Predictions of a model fitted to DFT for materials that may not exist (not calculations):

ML-DFT (r2SCAN) predicts that W2Ag9Sn [P4/mmm, tetragonal] has a daylight through a 10 nm film of 27.3 %. ML-r2SCAN shifted to the HSE06 gap gives Rb3HgZn2F9 [P-3m1] a refractive index at 589 nm (across c) of 1.56. ML-DFT (r2SCAN) predicts that Zn18Ag4MoRh16 [Cmmm, orthorhombic] has a permittivity at 633 nm (ε2) of 21.0. ML-r2SCAN+rVV10 shifted to the HSE06 gap gives Bi2GaSe2BrCl4 [P-1] an onset of direct absorption at 10 per μm of 3.03 eV. ML-r2SCAN+rVV10 gives AlCr2FeO8F2 [P212121, orthorhombic] a magnon bandwidth of 22.7 meV. ML-DFT (r2SCAN) gives ZnSiP2 [R3m, rhombohedral] (temp. 300 K) a lattice thermal diffusivity of 15.7 mm²/s. ML-DFT (r2SCAN) predicts that Ba5Zn5Ni6Ru4 [R-3m, rhombohedral] has a reflectance (633 nm) of 54.0 %. ML-DFT (r2SCAN) predicts that CaTiWO6 [P1, triclinic] has a distance to the next valence band of 0.026 eV. ML-r2SCAN+rVV10 shifted to the HSE06 gap gives CaBr2 [Pnnm, orthorhombic] a birefringence at long wavelengths of 0.0236. ML-r2SCAN+U predicts that Rb2KPuO5 [P1, triclinic] (temp. 300 K) has a median free path (heat carriers) of 7.2 nm. ML-r2SCAN+U and HSE06 gives SiRhTaO6 [P42nm, tetragonal] a largest longitudinal d of 2.6 pC/N. ML-DFT (r2SCAN) gives SrCu2Al4Ga2 [C2/m, monoclinic] an elastic constant (C11) of 137 GPa. ML-DFT (r2SCAN) gives Sr2Ge3P3Rh8 [P4/mmm, tetragonal] a density of 8.03 g/cm³. ML-DFT (r2SCAN) predicts that La2Ge4In3 [Cmce, orthorhombic] has an interband ε2 (1 eV) of 47.5. ML-r2SCAN+rVV10 predicts that the I4/mcm Ta2Si(211)/I4/mcm W2B(001) interface has a contact potential of -0.87 eV. ML-DFT (r2SCAN) predicts that Ni6Ag2BAs [R-3, rhombohedral] has an interband ε2 (1.5 eV) of 24.3.